# Surrogate-model predictions for materials that may not exist (not calculations)

RhAu14La in P42/mmc / ML-r²SCAN / Drude plasma frequency: 4.24 eV
ordered Hg0.25Cd0.75Te in P-43m, No. 215, Cu(Hg) center, in the growth that favours it most / ML-r2SCAN+rVV10 with HSE06 band edges (remark: further charges may be stable) / formation energy with the Fermi level at midgap: 0.36 eV
Al7In2As9 in P63cm, No. 185, carriers: electrons / ML-HSE06 with spin-orbit coupling where it matters, over all directions / CBM effective mass: 0.30 mₑ
Ir3Nb on amorphous HfSiO4 / ML-r²SCAN (remark: a learned potential made the glass) / ideal work of separation with unrelaxed surfaces: 1.44 J/m²
rhombohedral AgScO2 (01-12) covered by orthorhombic SRO (100) / ML-r2SCAN+rVV10 (remark: this method failed a lab check) / interfacial work of separation: 1.49 J/m²
LaAgMn in P-62m / ML-PBEsol + SOC / electrical resistivity at 300 K: 128 μΩ-cm
non-crystalline Ti-Zn-O (cation ratio Ti:Zn = 65:35) / ML-r2SCAN+rVV10 (remark: a learned potential made the glass) / modulus of elasticity: 114 GPa
zinc selenide–Al0.6875In0.3125As heterointerface, coherently strained to (001)-oriented GaAs / ML-HSE06 + SOC (remark: this method failed a lab check) / conduction band offset Ec(In0.3125Al0.6875As) − Ec(ZnSe): 0.18 eV
CaGe3 in Cmcm, No. 63 / ML-r²SCAN / direction-averaged coefficient of linear thermal expansion (CLTE) at 300 K: 19.5 ppm/°C
amorphous La46Si43Ti11 oxide / ML-r2SCAN+rVV10 (remark: a learned potential made the glass) / ρ: 4.63 g/cm3
monoclinic barium orthotitanate, F(O) center / ML-HSE06 (remark: further charges may be stable) / (0/+) defect level above the top of the valence band: 4.58 eV
pyrite-type ruthenium diselenide (100) covered by fcc copper (111) / ML-r2SCAN+rVV10 (remark: this method failed a lab check) / interfacial work of separation: 1.84 J/m²
non-crystalline silicon-antimony-selenium (19 at.% Si, 19 at.% Sb and 62 at.% Se) / ML-r2SCAN+rVV10 (remark: a learned potential made the glass) / formation energy: -0.31 eV/atom
HfV2O7 in Pa-3, N on O's site, in the growth that favours it most / ML-r2SCAN with HSE06 band edges (remark: further charges may be stable) / formation energy with the Fermi level at midgap: 3.65 eV
MgCa2N2 in I4/mmm, No. 139, V(N) center / ML-r2SCAN with HSE06 band edges (remark: further charges may be stable) / (0/+) defect level above the top of the valence band: 1.52 eV
Al4PtCaGe2 in R-3m, No. 166 / ML-r²SCAN / formation energy from the elements: -0.66 eV/atom
CdMg2Li6Te6 in I-42m, No. 121, at 300 K / ML-r2SCAN+rVV10 / κ_lat without phonon-isotope scattering: 3.9 W/(m·K)
SrBaCr2O8 in I-4m2 / ML-r²SCAN (remark: without LO-TO splitting) / highest phonon wavenumber at q = 0 (without LO–TO splitting): 960 cm⁻¹
amorphous Al94Ca6 oxide / ML-r2SCAN+rVV10 (remark: a learned potential made the glass) / formation energy: -3.24 eV/atom
Sn2Mg6Si (011) in Immm, No. 71 / ML-r²SCAN / surface formation energy: 0.62 J/m²
Ni3Sn4 in C2/m, Ni and Sn on each other's sites, charge: 0 / ML-r²SCAN / energy required to interchange two atoms on nearby lattice sites: 2.13 eV
CdSc4Zr4Y2 in Amm2, No. 38 / ML-r²SCAN / shear elastic modulus: 34.4 GPa
Zn2Si2AsP3 in C2, Al on Si's site, in the growth that favours it most / ML-r2SCAN with HSE06 band edges (remark: further charges may be stable) / formation energy with the Fermi level at midgap: 0.11 eV
TaK3Te4 in Ibca, No. 73 / ML-r2SCAN+rVV10 / CBM effective mass: 1.24 mₑ
hexagonal terbium (0001)/orthorhombic RbO (001) interface / ML-r2SCAN+rVV10 with HSE06 band edges (remark: this method failed a lab check; 4f levels left out) / n-type Schottky barrier: 2.75 eV
gold (111)/zinc tungstate (010) interface / ML-r2SCAN+rVV10 with HSE06 band edges / n-type Schottky barrier: 1.33 eV
Sn4Ag4Ce3 (110) in Immm, No. 71 / ML-r²SCAN / work function φ: 3.61 eV
LaAu10Zn2 in Fmmm, (133) surface / ML-r²SCAN / work function φ: 4.50 eV
Nb2AgZn in P21/m / ML-r²SCAN / Drude plasma frequency: 4.67 eV
WGe7 in P-6m2, No. 187, Ge vacancy (V(Ge)) diffusion, path: the easiest / ML-r2SCAN on a learned potential's paths / diffusion barrier: 0.46 eV
SZn (100) in F-43m, No. 216 / an ML model of the study of adsorption in HSE06 (starting from r2SCAN+rVV10's structures) / ΔE_ads(CO) at the HSE06 level: -0.07 eV
non-crystalline (Zr0.52Ti0.48)O2 / ML-r²SCAN (remark: a learned potential made the glass) / static dielectric constant: 26.6